ML estimates for materials that may not exist:

Ta₅K₂N₈ in P2/m, #10 was studied in ML-DFT (r2SCAN), where its formation energy equals -1.13 eV per atom. Within ML-HSE06 + SOC, In0.1875Al0.6875Ga0.125As0.3125P0.6875/Hg0.125Mg0.875S on GaAs(001) (remark: this method failed a lab check) is found to have an electron barrier from the first layer into the second of -0.14 eV.